Neural-network predictions (not first-principles results):

formula & functional & remark & result \\
\hline
Zr$_{0.52}$W$_{0.34}$La$_{0.14}$O$_{2.07}$N$_{0.13}$ glass & ML-r2SCAN+rVV10 & a learned potential made the glass & Young's modulus 87 GPa \\
amorphous Si86Mg14 oxynitride with 22% N & ML-HSE06 & a learned potential made the glass & estimated gap with tail states 4.74 eV \\